Calculated results with some random noise added

{"formula": "sapphire (aluminum(III) oxide)", "case": "F(O)–V(Al) complex", "xc": "approximate DFT-HSE06", "remark": "F_O–v_Al(+3) can rearrange into a lower defect; the host may rearrange around F_O–v_Al(+3); v_Al(+3) can rearrange into a lower defect; the host may rearrange around v_Al(+3); v_Al can rearrange into a lower defect", "pair binding energy (Fermi energy at the valence band edge, isolated defects minus complex) [eV]": 0.06}
{"formula": "zinc-blende GaAs", "sg": "F-43m", "case": "Ga on As's site next to interstitial Li", "xc": "approximate DFT-HSE06", "pair binding energy ((Ga(As)-Li(i))^-1 formed from Ga(As)^-2 + Li(i)^+1, isolated defects minus complex) [eV]": 0.75}
{"formula": "wurtzite GaN", "sg": "P63mc", "case": "Si on Ga's site next to a vacancy of Ga", "xc": "approximate DFT-HSE06", "pair binding energy ((Si(Ga)-V(Ga))^0 formed from Si(Ga)^+1 + V(Ga)^-1, isolated defects minus complex) [eV]": 1.28}
{"formula": "β-gallium sesquioxide", "case": "N(O)–Zr(Ga) complex", "xc": "approximate DFT-HSE06", "pair binding energy (neutral defects, isolated defects minus complex) [eV]": 1.92}
{"formula": "HfZrO4", "sg": "Pc", "case": "Sr on Hf's site next to Ta on Hf's site, an ordered alloy", "xc": "approximate DFT-HSE06", "remark": "Sr_Hf–Ta_Hf(-6) can rearrange into a lower defect; some electrons of Sr_Hf–Ta_Hf(-6) may be the host's own; Sr_Hf–Ta_Hf(-6) may not be converged; some electrons of Ta_Hf(-4) may be the host's own", "pair binding energy ((Sr(Hf)-Ta(Hf))^-6 formed from Sr(Hf)^-2 + Ta(Hf)^-4, isolated defects minus complex) [eV]": -0.98}
{"formula": "monoclinic HfO2", "sg": "P21/c", "case": "Zr on Hf's site next to interstitial Li", "xc": "approximate DFT-HSE06", "remark": "some electrons of Zr_Hf–Li_i(0) may be the host's own", "pair binding energy (neutral defects, isolated defects minus complex) [eV]": 0.38}
{"formula": "4H-carborundum", "sg": "P63mc", "case": "B(C)–F(i) complex", "xc": "approximate DFT-HSE06", "remark": "B_C–F_i(+4) may not be converged", "pair binding energy ((B(C)-F(i))^+4 formed from B(C)^+1 + F(i)^+1 + 2 h⁺, isolated defects minus complex) [eV]": 2.41}
{"formula": "bixbyite diindium trioxide", "case": "Ga(In)–Mo(In) complex", "xc": "approximate DFT-HSE06", "pair binding energy ((Ga(In)-Mo(In))^+1 formed from Ga(In)^0 + Mo(In)^+1, isolated defects minus complex) [eV]": -0.1}
{"formula": "diamond cubic Si", "sg": "Fd-3m", "case": "Bi on Si's site next to S on Si's site", "xc": "approximate DFT-HSE06", "pair binding energy (Fermi energy at the valence band edge, isolated defects minus complex) [eV]": -0.04}
{"formula": "cubic Y2O3", "sg": "Ia-3", "case": "Ca on Y's site next to a vacancy of Y", "xc": "approximate DFT-HSE06", "remark": "the host may rearrange around Ca_Y–v_Y(+1); the host may rearrange around v_Y(+2); a lower state of v_Y(+2) may be missing", "pair binding energy ((Ca(Y)-V(Y))^+1 formed from Ca(Y)^-1 + V(Y)^+2, isolated defects minus complex) [eV]": 0.98}
{"formula": "AlAs (aluminium arsenide)", "case": "C(As)–C(As) complex", "xc": "approximate DFT-HSE06", "pair binding energy ((C(As)-C(As))^-2 formed from C(As)^-1 + C(As)^-1, isolated defects minus complex) [eV]": -0.41}